Surrogate-model predictions

ML-estimated r2SCAN+rVV10 predicts that F-43m InSb(110) on R-3m CuRhO2(10-14) has a work of interfacial separation of 1.6 J m-2. ML-estimated r2SCAN+rVV10 predicts that hexagonal Hf5Ge3(10-10) grown on cubic LaRu2(100) has a work of interfacial separation of 3.68 J m-2. ML-estimated r2SCAN+rVV10 gives CoAl(110) on Sr-ended SrHfO3(010) (orthorhombic perovskite structure) (remark: this method failed a lab check: a work of adhesion's change between two substrates) a work of separation (WoS) of 0.95 J m-2. ML-estimated r2SCAN+rVV10 gives hexagonal Ti(10-10) grown on δ-Ni2Si(100) a work of interfacial separation of 4.87 J m-2. ML-estimated r2SCAN+rVV10 predicts that cubic LuMg(100) grown on c-BN(110) (remark: this method failed a lab check: work of separation) has a work of interfacial separation of 2.36 J m-2. ML-estimated r2SCAN+rVV10 predicts that Ibam Ba2ZnSb2(010) on P-421m BaSe3(001) has a work of interfacial separation of 0.82 J m-2. ML-estimated r2SCAN+rVV10 predicts that tetragonal NbAs(001) grown on δ-Ni2Si(001) has a work of interfacial separation of 4.49 J m-2. ML-estimated r2SCAN+rVV10 gives antiperovskite Ti3InN(111) grown on hexagonal Nb5N6(0001) a work of interfacial separation of 2.4 J m-2. ML-estimated r2SCAN+rVV10 gives WC-type MoP(10-10) grown on hexagonal WN(10-10) a work of interfacial separation of 1 J m-2. ML-estimated r2SCAN+rVV10 predicts that rhombohedral NaTmS2(10-14) grown on cubic ZnSe(110) has a work of interfacial separation of 0.53 J m-2. ML-estimated r2SCAN+rVV10 predicts that Sn-terminated 211 MAX-type Zr2SnC(0001) covered by Sr(111) (remark: this method has passed no lab check, and failed one on pairs that react) has a work of separation (WoS) of 2.07 J m-2. ML-estimated r2SCAN+rVV10 gives monoclinic MoO2(10-1) grown on cubic ScAl3(111) a work of interfacial separation of 2.81 J m-2. ML-estimated r2SCAN+rVV10 gives P-3m1 SnS2(0001) on F-43m ScNiBi(110) a work of interfacial separation of 0.98 J m-2. ML-estimated r2SCAN+rVV10 gives Fm-3m Pd(110) on P-421m BaTe3(100) (remark: this method failed a lab check: work of separation) a work of interfacial separation of 2.54 J m-2. ML-estimated r2SCAN+rVV10 gives orthorhombic CaTi2O4(021) grown on rutile IrO2(101) a work of interfacial separation of 4.48 J m-2. ML-estimated r2SCAN+rVV10 gives SiO2(0001) (quartz type) covered by AgMg(110) (remark: this method failed a lab check: a work of adhesion's change between two substrates) a work of separation (WoS) of 0.28 J m-2.